Estimated by a model fitted to DFT

Crystal & Space group & Case & Functional & Remark & Transition level above valence band (+3/+2) [eV] \\
\hline
MgO & Fm-3m & interstitial Cr next to interstitial Fe & estimated HSE06 & shallow levels aren't counted & 2.54 \\